| Compound | Space group | Theory | Estimated VBM–CBM gap [eV] |
|---|---|---|---|
| Mg₆PtSn₅I₃₆ | No. 150 | ML-HSEsol | 1.5 |
| TlCr(SO4)2 | C2/m | ML-HSE | 4.7 |